Estimated by a model fitted to DFT

When the B_{Hf}-Ta_{Hf} associate in monoclinic hafnia is calculated with estimated HSE06 (remark: shallow levels aren't counted), the (2-/3-) CTL above the VBM is 5.41 eV.